Surrogate-model predictions

With ML-r2SCAN+rVV10, we obtain for R-3m Ba2PCl(10-14) on Fm-3m BaSe(100) an ideal work of separation of 0.86 J m⁻².

With ML-r2SCAN+rVV10, we obtain for ZrRh3(100) [Pm-3m] covered by Rh2P(100) [Fm-3m] an ideal work of separation of 5.55 J m⁻².

Calculations on Cd(0001)/CaF2(111) with ML-r2SCAN+rVV10 (remark: this method failed a lab check: a work of adhesion's change between two substrates) yield an ideal work of separation of 0.33 J m⁻².

With ML-r2SCAN+rVV10, we obtain for NaF(100) [Fm-3m] covered by Nb3Au(100) [Pm-3n] (remark: this method failed a lab check: work of separation) an ideal work of separation of 0.79 J m⁻².

With ML-r2SCAN+rVV10, we obtain for PtGe2(010) [Pnnm] covered by NbGa3(112) [I4/mmm] an ideal work of separation of 2.18 J m⁻².

Calculations on Au(111)/ScN(001) with ML-r2SCAN+rVV10 (remark: this method failed its lab check) yield an ideal work of separation of 1.19 J m⁻².

Calculations on BaZrO3(110) [Pm-3m] covered by BaMg2Sb2(0001) [P-3m1] with ML-r2SCAN+rVV10 yield an ideal work of separation of 1 J m⁻².

With ML-r2SCAN+rVV10, we obtain for BaPd(010) [Cmcm] covered by Ti3Al(10-10) [P6_3/mmc] an ideal work of separation of 1.87 J m⁻².